Machine-learning estimates, not calculations

I-42m Cu2WS4(001) on R-3m B6O(01-12) | estimated r2SCAN+rVV10 | W_sep 1.3 J m⁻²